Properties predicted by machine learning for materials that may not exist:

formula, symmetry, case, theory, remark, result
orthorhombic Zn₃BeO₄, "Pmn2₁, no. 31", Ga-on-Be substitution (Ga_{Be}), ML-r²SCAN with HSE06 band edges, further charges may be stable, (+/0) level relative to the valence band maximum 3.5 eV
"melt-quenched amorphous SiAlON (27.1 at.% Si, 9 at.% Al, 56.2 at.% O and 7.7 at.% N)", -, -, an ML model of a learned potential, -, ρ_mass 2.4 g/cm³
Rb2S2, P-62m, "interstitial H, in the growth that favours it most", ML-r²SCAN+rVV10 with HSE06 band edges, further charges may be stable, defect formation energy E^f for a mid-gap Fermi level 0.9 eV
hexagonal TbRe₂, "P6₃/mmc, no. 194", -, ML-DFT (r2SCAN), -, ΔEf -0.2 eV atom⁻¹
amorphous P92Ti8 oxide, -, -, ML-DFT (r2SCAN), a learned potential made the glass, zero-frequency dielectric constant 6.4
(001)-oriented triclinic Ir₆Pd₂B₈ICl₂ surface, "P1̄, no. 2", -, ML-DFT (r2SCAN), -, work function Φ 5.8 eV
orthorhombic Ga₃TiO₆, "Cmcm, no. 63", -, ML-hybrid DFT (HSE06), -, ion-clamped dielectric constant 3.8
monoclinic HfSc₅N₅, "C2/m, no. 12", -, ML-DFT (r2SCAN), without LO-TO splitting, top zone-centre optical mode 583 cm^-1